Surrogate-model predictions

baddeleyite-type hafnia, O–Cu defect pair (O(i)–Cu(i))
functional: ML-estimated HSE06
E_bind (isolated defects minus complex) for Cu(i)^{••} + O(i)′′ → (Cu(i)–O(i))^{×}: 1.48 eV

4H-silicon carbide (P63mc, #186), Cl–Mg defect pair (Cl(i)–Mg(Si))
functional: ML-predicted HSE06
remark: shallow levels aren't counted
trap level Et − Ev (1+/0): 0.48 eV

wurtzite aluminum nitride, vacancy–Ba defect pair (V(Al)–Ba(Al))
functional: ML-predicted HSE06
E_bind (isolated defects minus complex) for Ba(Al)^{×} + V(Al)^{•} → (Ba(Al)–V(Al))^{•}: 2.76 eV

cubic diamond (carbon), Ni–O defect pair (Ni(i)–O(C))
functional: ML-HSE06
E_bind (isolated defects minus complex) for O(C)^{×} + Ni(i)^{•} → (O(C)–Ni(i))^{•}: 2.35 eV

β-Si3N4 (P63/m), Sn on Si's site next to interstitial Mn
functional: ML-predicted HSE06
remark: shallow levels aren't counted
trap level Et − Ev (1+/0): 2.87 eV

IGZO (InGaZnO4) (P2/m, #10), Sb–Al defect pair (Sb(Zn)–Al(In)), an ordered alloy
functional: ML-estimated HSE06
remark: shallow levels aren't counted
trap level Et − Ev (2+/1+): 2.1 eV

monoclinic gallium(III) oxide, Si–Ca defect pair (Si(Ga)–Ca(Ga))
functional: ML-predicted HSE06
E_bind (isolated defects minus complex) for Fermi level at the host's own trapped hole's level: 0.12 eV

bixbyite In2O3 (Ia-3), Nb on In's site next to S on O's site
functional: ML-estimated HSE06
remark: shallow levels aren't counted
trap level Et − Ev (8+/6+): 0.36 eV

wurtzite gallium nitride, Bi diffusing interstitially, -1 charge state
functional: ML-estimated HSE06
migration barrier: 1.7 eV

2H-tungsten diselenide, Se–Ca defect pair (Se(i)–Ca(W))
functional: ML-estimated HSE06
E_bind (isolated defects minus complex) for Ca(W)′′′ + Se(i)^{×} → (Ca(W)–Se(i))′′′: 0.27 eV

alpha-quartz silica, K–As defect pair (K(i)–As(O))
functional: ML-predicted HSE06
remark: shallow levels aren't counted
trap level Et − Ev (2+/1+): 1.61 eV

HfZrO4 (Pc), In on Hf's site next to a vacancy of Hf, an ordered alloy
functional: surrogate HSE06
E_bind (isolated defects minus complex) for In(Hf)′ + V(Hf)′′ → (In(Hf)–V(Hf))′′′: 0.08 eV

monoclinic zirconium dioxide, Na–Fe defect pair (Na(i)–Fe(i))
functional: ML-estimated HSE06
E_bind (isolated defects minus complex) for Fe(i)^{•••} + Na(i)^{•} → (Fe(i)–Na(i))^{••••}: -0.38 eV

h-boron nitride (P63/mmc, #194), Sc–Cl defect pair (Sc(B)–Cl(N))
functional: ML-estimated HSE06
E_bind (isolated defects minus complex) for Fermi energy at mid-gap: 1.41 eV

GaSb (F-43m), La migration by the vacancy mechanism, zinc-blende, on Ga's site, paired with a vacancy of Ga, charge +3
functional: ML-predicted HSE06
migration barrier: 2.13 eV

zircon (ZrSiO4), Zn–Mg defect pair (Zn(Si)–Mg(Si))
functional: ML-predicted HSE06
remark: shallow levels aren't counted
trap depth Ec − Et (1-/2-): 4.64 eV

diamond cubic silicon (Fd-3m, #227), C–Ag defect pair (C(i)–Ag(Si))
functional: surrogate HSE06
remark: shallow levels aren't counted
trap level Et − Ev (1-/2-): 1.14 eV

sapphire (aluminum oxide), Zr–K defect pair (Zr(Al)–K(Al))
functional: ML-predicted HSE06
E_bind (isolated defects minus complex) for K(Al)^{•} + Zr(Al)^{•} → (K(Al)–Zr(Al))^{••}: 0.26 eV

rhombohedral LAO, Ta–Si defect pair (Ta(La)–Si(La))
functional: ML-HSE06
remark: shallow levels aren't counted
trap level Et − Ev (1-/2-): 5.14 eV

tetragonal tin monoxide, Mn diffusing interstitially, neutral
functional: ML-predicted HSE06
migration barrier: 0.62 eV

GeO2 (P42/mnm), Fe migration by the vacancy mechanism, rutile, on Ge's site, paired with a vacancy of Ge, charge -5
functional: surrogate r²SCAN
migration barrier: 2.51 eV

ceria (cerium dioxide), Ta–Hf defect pair (Ta(Ce)–Hf(Ce))
functional: surrogate HSE06
E_bind (isolated defects minus complex) for Fermi energy at mid-gap: 0.31 eV

tetragonal SrTiO3 (I4/mcm), W on Ti's site next to interstitial Na
functional: ML-estimated HSE06
E_bind (isolated defects minus complex) for Fermi level at the host's own trapped hole's level: -0.07 eV

cubic BAs (F-43m), F on As's site next to a vacancy of B
functional: surrogate HSE06
E_bind (isolated defects minus complex) for Fermi energy at mid-gap: 3.37 eV

wurtzite zinc oxide, Co–Mg defect pair (Co(i)–Mg(Zn))
functional: ML-HSE06
remark: shallow levels aren't counted
trap level Et − Ev (2+/1+): 1.26 eV

zinc-blende SiGe (F-43m, #216), Sc–P defect pair (Sc(Ge)–P(Ge)), an ordered alloy
functional: ML-estimated HSE06
E_bind (isolated defects minus complex) for neutral pair from neutral constituents: 1.56 eV

cubic aluminum arsenide, Na–K defect pair (Na(Al)–K(Al))
functional: ML-HSE06
E_bind (isolated defects minus complex) for K(Al)^{×} + Na(Al)^{×} + h⁺ → (K(Al)–Na(Al))^{•}: 1.07 eV

zinc-blende ZnS (F-43m, #216), Si–Ag defect pair (Si(S)–Ag(Zn))
functional: surrogate HSE06
remark: shallow levels aren't counted
trap level Et − Ev (1-/2-): 2.25 eV

zinc-blende ZnTe, Nb diffusing interstitially, neutral
functional: ML-r²SCAN
migration barrier: 1.32 eV

rutile tin dioxide (P42/mnm, #136), Cr–Sb defect pair (Cr(i)–Sb(Sn))
functional: surrogate HSE06
remark: shallow levels aren't counted
trap level Et − Ev (3+/2+): 1.96 eV

bulk 2H-tungsten disulfide, Cl diffusing interstitially, +1 charge state
functional: ML-estimated HSE06
migration barrier: 0.66 eV

germanium-I, Bi–vacancy pair (V(Ge)–Bi(Ge))
functional: surrogate HSE06
E_bind (isolated defects minus complex) for Bi(Ge)^{•} + V(Ge)′′′ → (Bi(Ge)–V(Ge))′′: 1.64 eV